# Estimates from a network trained on simulations (not simulated directly)

1. CaO8ThV2 in I-4, #82: ML-r²SCAN bulk modulus B 133 GPa
2. O7P3V in Pc, #7: ML-r2SCAN+U bulk modulus B 34.2 GPa